Surrogate-model predictions for materials that may not exist (not simulated directly)

ML-r²SCAN+rVV10 predicts that a film of Re (0001) on YAlO$_{3}$ (010) (orthorhombic perovskite structure) (remark: this method failed a lab check) has an interfacial work of separation of 2.23 J m⁻². ML-HSE06 + spin-orbit coupling predicts that the interface of In$_{0.125}$Ga$_{0.875}$As$_{0.125}$Sb$_{0.875}$ with Cd$_{0.9375}$Hg$_{0.0625}$Se (substrate: In$_{0.125}$Ga$_{0.875}$As(001)) (remark: this method failed a lab check) has a conduction band offset E$_{c}$(Hg$_{0.0625}$Cd$_{0.9375}$Se) − E$_{c}$(In$_{0.125}$Ga$_{0.875}$As$_{0.125}$Sb$_{0.875}$) of -0.76 eV. ML-r²SCAN predicts that the interchange of one Os atom and one C atom in hexagonal ReOsC (P6$_{3}$mc, No. 186) (charge: 0) has a formation energy of a close antisite pair of 4.33 eV. ML-r²SCAN gives orthorhombic Ba$_{2}$Be$_{3}$B$_{3}$Pd$_{2}$W$_{6}$ (Amm2, No. 38) a predicted band gap E$_{g}$ of 0.00 eV. ML-r²SCAN+rVV10 with HSE06 band edges predicts that the SrCN$_{2}$ (01$\bar{1}$2) [R$\bar{3}$m]/PbTiO$_{3}$ (100) [P4mm] heterojunction has a valence band offset E$_{v}$(SrCN$_{2}$) − E$_{v}$(PbTiO$_{3}$) of 0.09 eV. ML-r²SCAN+rVV10 gives amorphous 65.8TeO$_{2}$–22.1La$_{2}$O$_{3}$–12.1Ga$_{2}$O$_{3}$ (mol%) (remark: a learned potential made the glass) a gravimetric density of 5.62 g/cm^3. ML-r²SCAN predicts that Rh7Si2As2 (Cmmm) has a predicted band gap E$_{g}$ of 0.00 eV. ML-r²SCAN+rVV10 with HSE06 band edges gives a film of Sn (100) on HfSiO$_{4}$ (100) (zircon structure) an n-SBH of 2.50 eV. ML-r²SCAN predicts that rhombohedral LiMg$_{2}$O$_{2}$Cl (R$\bar{3}$m, No. 166) has a shear modulus μ of 54 GPa. ML-HSE06 predicts that Y on Cd's site in CdInAsTe (R3m) (remark: further charges may be stable) has a (+1/0) donor level above the valence band of 0.61 eV. ML-r²SCAN gives the (001) surface of Nd6MgZn4P3H3O11 (P-1) a surface energy per unit area of 0.75 J m⁻². ML-r²SCAN with HSE06 band edges predicts that a VPd$_{2}$ contact on Ga$_{2}$AsSb (110) (remark: this method failed a lab check) has an n-SBH of 0.17 eV. ML-r²SCAN predicts that the (103) surface of Tc2Cu (I4/mmm) has a surface energy per unit area of 2.50 J m⁻². ML-r²SCAN predicts that a dilute Cr solute in Re (P63/mmc) has a solution energy relative to the elemental solute of 0.09 eV. ML-r²SCAN with HSE06 band edges gives C on Te's site in WMoTe4 (Pmmn) (remark: further charges may be stable) a (+1/0) donor level above the valence band of 0.26 eV. ML-r²SCAN gives the (310) surface of TcRuSi (I4mm) a surface energy per unit area of 2.51 J m⁻². ML-r²SCAN+rVV10 gives P4/mbm V3B2(110) on Fm-3m MgO(100) (remark: this method failed a lab check) an interfacial work of separation of 1.33 J m⁻². ML-r²SCAN gives the (001) surface of AlSr2O4 (Fd-3m) a meta-GGA (r2SCAN) adsorption energy for *F of 0.07 eV. ML-HSE06 + spin-orbit coupling gives AlAs0.75P0.25/CdSe on ZnS0.5Se0.5(110) (remark: this method failed a lab check) a conduction band offset E$_{c}$(CdSe) − E$_{c}$(AlAs$_{0.75}$P$_{0.25}$) of -0.74 eV. ML-r²SCAN+rVV10 with HSE06 band edges gives Ru$_{2}$Si (001) [Pnma]/BaBiO$_{3}$ (001) [C2/m] (remark: this method failed a lab check) an n-SBH of -0.05 eV. ML-r²SCAN predicts that a neutral As vacancy in BaPdAs (P-62m) (As-rich) has a ΔE$_{f}$ of 1.98 eV. ML-r²SCANh predicts that tetragonal MgBeSn$_{2}$As$_{4}$ (I$\bar{4}$2m, No. 121) has a low-frequency dielectric constant of 12.6. ML-r²SCAN with HSE06 band edges predicts that a N atom occupying an O lattice site (N$_\text{O}$) in triclinic Ba$_{2}$P$_{2}$TeO$_{9}$ (P$\bar{1}$, No. 2) (remark: further charges may be stable) has a (0/−1) acceptor level above the valence band of 1.63 eV. ML-r²SCAN gives a-SiO$_{2}$/a-HfO$_{2}$ (oxide layer: 75% Mg + 25% Ta) (remark: a learned potential made the glass; this method failed a lab check; the HfO2 is largely crystalline) a threshold voltage shift of -0.256 V.